None of the values below was calculated or measured; each is a machine-learned estimate of what the named method would yield. Some random noise has been added.

Property: E_bind (> 0 is attractive) for neutral pair from neutral constituents; system: the vacancy-C pair (Vac_S–C_S) in cubic ZnS; surrogate DFT-HSE06 value: 3.6 eV.
With the surrogate DFT-HSE06 functional, the binding energy E_b (positive = bound) for neutral pair from neutral constituents for H on N's site next to interstitial vanadium in BN (F-43m) works out to about 5.90 eV.
At the surrogate DFT-HSE06 level, the binding energy (positive if they attract) (between neutral defects) for the Cd–Ta complex (Cd_Ga–Taᵢ) in GaAs is 1.9 eV.
Property: E_bind (neutral defects, > 0 is attractive); system: Cu_Hf-N_O in hafnon (HfSiO4); surrogate DFT-HSE06 value: about 1.30 eV.
The surrogate DFT-HSE06 prediction for the pairing energy for neutral defects (positive if bound) of Zr on Si's site next to interstitial Nb in 4H-SiC (P63mc) is about 0.6 eV.
The predicted E_b (positive if bound) for neutral defects for Re on Zr's site next to Ta on Zr's site in monoclinic ZrO2 (P21/c), using surrogate DFT-HSE06, is about 3.06 eV.
